Surrogate-model predictions

Formula  Theory  Remark  Result
Mo3Ga (110)/LaMg (100) stack  surrogate r2SCAN+rVV10  -  interface separation energy 3 J/m²
Co(0001) on LaGaO3(100) (orthorhombic perovskite structure)  surrogate r2SCAN+rVV10  this method failed a lab check: a work of adhesion's change between two substrates  work of interfacial separation per unit area 1.6 J/m²
Au (111)/GaSb (111)B stack  surrogate r2SCAN+rVV10  this method failed a lab check: work of separation  interface separation energy 1.35 J/m²
ScS (100)/YIr2 (110) stack  surrogate r2SCAN+rVV10  -  interface separation energy 2.88 J/m²
Cu6Sn5 (110)/TaNi3 (001) stack  surrogate r2SCAN+rVV10  -  interface separation energy 3.22 J/m²
Cmmm BiTi8O7(010) on Fm-3m Cu(100)  surrogate r2SCAN+rVV10  -  interface separation energy 2.24 J/m²
Nb(110) on CoSi2(110) (fluorite structure)  surrogate r2SCAN+rVV10  this method has passed no lab check, and failed one on pairs that react  work of interfacial separation per unit area 4.21 J/m²
Sm2O2S (0001)/MgGeN2 (100) stack  surrogate r2SCAN+rVV10  -  interface separation energy 1.54 J/m²
Pb (111) on a N-terminated TaN (11−21) (ε-TaN type) substrate  surrogate r2SCAN+rVV10  this method has passed no lab check, and failed one on pairs that react  work of interfacial separation per unit area 1.27 J/m²
I4/mmm Sr3Ti2O7(001) on Fm-3m PbSe(100)  surrogate r2SCAN+rVV10  -  interface separation energy 0.53 J/m²
Pm-3m HfRu(110) on Pm-3m Rb3AuO(110)  surrogate r2SCAN+rVV10  this method failed a lab check: work of separation  interface separation energy 1.54 J/m²
Cu2HgSiS4 (110)/hexagonal GaN (10-10) stack  surrogate r2SCAN+rVV10  -  interface separation energy 0.75 J/m²
Pt3Ge (101)/HfIr3 (111) stack  surrogate r2SCAN+rVV10  -  interface separation energy 4.71 J/m²
cubic GeTe (110)/PtP2 (100) stack  surrogate r2SCAN+rVV10  -  interface separation energy 0.93 J/m²
Ti2GaC (0001)/InTe (100) stack  surrogate r2SCAN+rVV10  -  interface separation energy 2.97 J/m²
TaNi2 (001)/Cu2HgSiTe4 (001) stack  surrogate r2SCAN+rVV10  this method failed a lab check: work of separation  interface separation energy 1.79 J/m²
I4/mmm Ba2ZnN2(101) on I4/mcm BaTe2(112)  surrogate r2SCAN+rVV10  -  interface separation energy 0.9 J/m²
Pm-3m Ni3Ge(110) on R-3c GaF3(01-12)  surrogate r2SCAN+rVV10  this method failed a lab check: work of separation  interface separation energy 0.91 J/m²
Ta2N (10-10)/rhombohedral LaAlO3 (10-14) stack  surrogate r2SCAN+rVV10  this method failed a lab check: work of separation  interface separation energy 1.9 J/m²
Pnma Cr3C2(001) on F-43m ZnSe(100)  surrogate r2SCAN+rVV10  this method failed a lab check: work of separation  interface separation energy 2.27 J/m²
Nb (110) on a rock salt-type KBr (110) substrate  surrogate r2SCAN+rVV10  this method failed a lab check: a work of adhesion's change between two substrates  work of interfacial separation per unit area 0.52 J/m²
NdCd (100)/ZnAs2 (100) stack  surrogate r2SCAN+rVV10  this method failed a lab check: work of separation  interface separation energy 2.33 J/m²
ScRh3 (111)/IrF3 (0001) stack  surrogate r2SCAN+rVV10  this method failed a lab check: work of separation  interface separation energy 3.33 J/m²
Fe3Al (111)/Pd3Sn (110) stack  surrogate r2SCAN+rVV10  -  interface separation energy 3.83 J/m²
Im-3m Li(100) on Pnnm Ti2Se(100)  surrogate r2SCAN+rVV10  -  interface separation energy 1.68 J/m²
Co2MnSn (100)/AlN (10-10) stack  surrogate r2SCAN+rVV10  this method failed a lab check: work of separation  interface separation energy 2.8 J/m²
Ni3Sn4 (20-1)/Nd2O2S (0001) stack  surrogate r2SCAN+rVV10  this method failed a lab check: work of separation  interface separation energy 0.87 J/m²
LuMg (100)/ErAuSn (110) stack  surrogate r2SCAN+rVV10  this method failed a lab check: work of separation  interface separation energy 2.49 J/m²
Au (111) on a matlockite-type BiOCl (001) substrate  surrogate r2SCAN+rVV10  this method failed a lab check: a work of adhesion's change between two substrates  work of interfacial separation per unit area 0.42 J/m²
Y4C5 (100)/V2MoO8 (010) stack  surrogate r2SCAN+rVV10  this method failed a lab check: work of separation  interface separation energy 3.7 J/m²
BaZrO3 (110)/AgI (110) stack  surrogate r2SCAN+rVV10  -  interface separation energy 0.57 J/m²
Cd (0001) on a Si-terminated A15-type V3Si (111) substrate  surrogate r2SCAN+rVV10  this method has passed no lab check, and failed one on pairs that react  work of interfacial separation per unit area 1.79 J/m²